# Estimates from a network trained on simulations for materials that may not exist (not first-principles results)

crystal & theory & remark & electron barrier [eV] \\
\hline
HfTe2 (0001) contact on MgO (100) & ML-r²SCAN+rVV10 with HSE06 band edges & this method failed a lab check & 5.03 \\